Machine-learning estimates, not calculations

film of tetragonal Sn(110) on trigonal MgO₂H₂(0001) | ML-predicted r2SCAN+rVV10 (remark: this method failed a lab check: work of separation) | work of separation: 0.2 J/m²
film of cubic CoSi₂(111) on monoclinic BiVO₄(110) | ML-predicted r2SCAN+rVV10 (remark: this method failed a lab check: work of separation) | work of separation: 1.1 J/m²
Fm-3m Au(111) on I-42m Cu2ZnGeS4(110) | ML-predicted r2SCAN+rVV10 (remark: this method failed a lab check: work of separation) | work of separation: 0.8 J/m²
film of cubic PtAl(100) on cubic Pb(110) | ML-predicted r2SCAN+rVV10 | work of separation: 1.6 J/m²
film of rhombohedral HgIn(011̄2) on cubic Mo₃Ge(100) | ML-predicted r2SCAN+rVV10 | work of separation: 2.5 J/m²
film of tetragonal Mn₂Au(001) on cubic NaF(100) | ML-predicted r2SCAN+rVV10 (remark: this method failed a lab check: work of separation) | work of separation: 1 J/m²
film of hexagonal NiSb(101̄1) on tetragonal CuAlTe₂(001) | ML-predicted r2SCAN+rVV10 (remark: this method failed a lab check: work of separation) | work of separation: 1.3 J/m²
film of hexagonal La₁₀Si₈O₃(101̄0) on monoclinic ScTaO₄(010) | ML-predicted r2SCAN+rVV10 (remark: this method failed a lab check: work of separation) | work of separation: 1 J/m²
film of cubic CoSi₂(110) on trigonal BaSb₂O₆(101̄1) | ML-predicted r2SCAN+rVV10 (remark: this method failed a lab check: work of separation) | work of separation: 1.9 J/m²
film of orthorhombic Nb₅B₆(010) on tetragonal Nb₄O₅(100) | ML-predicted r2SCAN+rVV10 | work of separation: 4.6 J/m²
Pd(111) on MgWO4(010) (wolframite structure) | ML-predicted r2SCAN+rVV10 (remark: this method failed a lab check: a work of adhesion's change between two substrates) | work of separation: 0.9 J/m²
film of cubic SrTl(110) on hexagonal GaN(112̄0) | ML-predicted r2SCAN+rVV10 (remark: this method failed a lab check: work of separation) | work of separation: 1.3 J/m²
I41/amd Sn(101) on P63mc InN(10-10) | ML-predicted r2SCAN+rVV10 (remark: this method failed a lab check: work of separation) | work of separation: 1.5 J/m²
P213 PdGa(110) on I4/mmm WSi2(001) | ML-predicted r2SCAN+rVV10 | work of separation: 3 J/m²
Pm-3m BaMoO3(100) on P63/mmc Ti2AlN(0001) | ML-predicted r2SCAN+rVV10 | work of separation: 3.9 J/m²
film of cubic HfRu(100) on monoclinic Ni₃Sn₄(201̄) | ML-predicted r2SCAN+rVV10 | work of separation: 3.4 J/m²